# Neural-network predictions for known or invented materials (not calculations)

| crystal | space group | method | result |
|---|---|---|---|
| rhombohedral Cu1 Ru1 Sc4 Tc2 | R-3m | ML-r²SCAN | energy width ΔE of the hyperbolic window 0.000 eV |
| P21/m ZrSe3(001) on Pnma SrZrO3(101) | - | ML-r2SCAN+rVV10 | interface dipole Δ -0.16 eV |
| tetragonal Ir1 Pt8 | I4/mmm | ML-r2SCAN+rVV10 | E_coh per atom 6.08 eV atom⁻¹ |
| orthorhombic F6 K1 Na1 Ti1 | P2_12_12_1 | ML-r²SCAN | E_coh with spin-orbit coupling 4.80 eV atom⁻¹ |
| monoclinic La6 Sb1 Se5 | C2/m | ML-r2SCAN+rVV10 | volume-specific absorption cross-section σ_abs/V of a small sphere in H₂O (400–700 nm) 18.6 μm²/μm³ |
| tetragonal Ca4 Ni3 Zn1 | P4/mmm | ML-r²SCAN | CIELAB lightness 79.5 |
| monoclinic La5 Rh1 Te4 | C2/m | ML-r2SCAN+rVV10 | product of resistivity and mean free path 41.7 ×10⁻¹⁶ Ω m² |
| rhombohedral Be1 Mn6 O14 Zn1 | R-3 | ML-r2SCAN+U | effective mass of conduction electrons within the a–b plane 1.92 mₑ |